ML estimates for materials that may not exist (not first-principles results):

Calculations on the Hf vacancy (V_Hf) in Tb₂HfS₅ (Pnma, orthorhombic) with ML-HSE06 hybrid DFT (remark: further charges may be stable; 4f levels left out) yield an acceptor level (0/-) above E_v of 1.00 eV.